Throughout this document, values are a machine-learned model's estimates of what the named functional would produce, not calculations or measurements. Some random noise has been added.

Modelling an extra lithium atom between lattice sites at the interface that silicon(110) forms with Sc3RuC4 (relaxed from COD 4302610) (remark: an idealized interface) with ML-estimated r2SCAN, one finds that the dopant segregation energy (best interface site relative to the semiconductor interior, negative if the interface is preferred) is about -1.2 eV.
For a system consisting of the hydrogen interstitial at the tungsten disilicide (MoSi2 type)/germanium(110) interface (remark: an idealized interface), the ML-estimated r2SCAN energy of segregation (dopant at the optimal interface site minus dopant in the semiconductor) is -1.58 eV.
For boron on a host lattice site placed at the scandium monogermanide (CrB type)-on-germanium(100) interface (remark: an idealized interface), the interfacial segregation energy (energy at the preferred interface site, taking the semiconductor interior as zero) expected from ML-estimated r2SCAN is -0.8 eV.
This section concerns interstitial palladium at the boundary between silicon(100) and a film of Lu5Si3 (remark: an idealized interface), whose dopant segregation energy (best interface site relative to the semiconductor interior, negative if the interface is preferred) in ML-estimated r2SCAN is -2.1 eV.
If ML-estimated r2SCAN is used for substitutional germanium on the Si site where a-Hf0.6Mg0.4O1.6 meets silicon(100) (remark: an idealized interface; a learned potential made the glass), the resulting segregation energy (energy change on moving the dopant from inside the semiconductor to its most stable interface site) is about -0.5 eV.
System: an interstitial tantalum atom at the interface of antimony on SiGe(100) (remark: an idealized interface); functional: ML-estimated r2SCAN; segregation energy (minimum dopant energy over interface sites minus its energy within the semiconductor): -1.5 eV.
The short answer is that the ML-estimated r2SCAN interface segregation energy (referenced to the dopant inside the semiconductor, negative if the best interface site attracts it) for the Ni3Ge/silicon(110) heterointerface hosting interstitial copper (remark: an idealized interface) is -1.7 eV.
Property: segregation energy (minimum dopant energy over interface sites minus its energy within the semiconductor); system: bismuth occupying one Si site where TiPt3 meets silicon(110) (remark: an idealized interface); ML-estimated r2SCAN value: about -1.30 eV.
